Surrogate-model predictions for real and hypothetical materials (not calculations):

compound  symmetry  method  result
SnZnAl  C2/m  ML-DFT (r2SCAN)  imaginary part of the interband dielectric function at 1.25 eV 56.4
Rh2MoSn  Cmcm  ML-DFT (r2SCAN)  v_F,rms 3.50 ×10⁵ m/s